Compound; Symmetry; Method; Interband ε2 (0.5 eV)
YPt3Ga4; P4/mmm; ML-DFT-r2SCAN; 84
Mg4PdGa; I4/mcm; ML-DFT-r2SCAN; 111
cubic AgMgCaSr; #216; ML-DFT-r2SCAN; 41
tetragonal Tl2Cu2Nb3; #129; ML-DFT-r2SCAN; 62
cubic ZnPtY2; #225; ML-DFT-r2SCAN; 80
tetragonal NiRh2Ti2; #139; ML-DFT-r2SCAN; 71
monoclinic Ir4Pd2Ca3; #12; ML-DFT-r2SCAN; 49
orthorhombic Tc4Ba3Si4; #71; ML-DFT-r2SCAN; 37
monoclinic ordered Sr4.5Ca1.5Se5; #12; ML-r²SCAN+rVV10; 1.2
tetragonal GaMgRh2Sr; #119; ML-DFT-r2SCAN; 37
Ti4AlON2; P63/mmc; ML-DFT-r2SCAN; 53
tetragonal Pd6IrFe; #123; ML-DFT-r2SCAN; 110
Ta10Al2In3Fe6; Pmma; ML-DFT-r2SCAN; 70
monoclinic GaAc4Te2Se; #10; ML-r²SCAN+rVV10; 20
rhombohedral Ga2ZnNi4Y; #166; ML-DFT-r2SCAN; 78
monoclinic InLa6P2Se3; #12; ML-r²SCAN+rVV10; 29